Output of a DFT surrogate for known or invented materials (not calculations).

Formula; Symmetry; Case; Method; Remark; Result
amorphous 29.8La2O3–29.8Al2O3–34.7SiO2–5.8Ta2O5 (mol%); -; -; an ML model of a learned potential; -; density (d) 4.6 g/cm³
C11H12ClN3O; No. 2; -; ML-r²SCAN+rVV10; -; me* 6 m₀
monolayer PtSe2 on IrO2(110); -; -; ML-r²SCAN+rVV10; -; unrelaxed work of adhesion 0.8 J/m^2
BaYMgSbO6; No. 7; -; ML-DFT-PBEsol; -; modulus of rigidity (G) 71 GPa
C11H10ClN3O; No. 2; -; ML-r²SCAN+rVV10; -; hole effective mass mh* 8 m₀
cubic Mg2Si(110) deposited on orthorhombic Sr2SnS4(010); -; -; ML-r²SCAN+rVV10; this method failed a lab check; ideal work of separation 0.9 J/m^2
Nb2N; No. 64; -; ML-DFT-r2SCAN; -; direction-averaged coefficient of linear thermal expansion (CLTE) at 300 K 5 10⁻⁶/K
Pd12PtSn3; No. 123; -; ML-DFT-HSE06; -; estimated band gap 0.0 eV
Na3Sc2NpS6; No. 12; -; ML-r²SCAN+rVV10; -; hole effective mass mh* 9 m₀
Sr2AgMg; P21/m; -; ML-DFT-r2SCAN; -; modulus of rigidity (G) 10 GPa
monolayer MoS2 on Ga(010); -; -; ML-r²SCAN+rVV10; -; unrelaxed work of adhesion 0.5 J/m^2
BP; P63mc; Zn on B's site, in the growth that favours it most; ML-r²SCAN with HSE06 band edges; further charges may be stable; formation energy for EF in the middle of the band gap 1.8 eV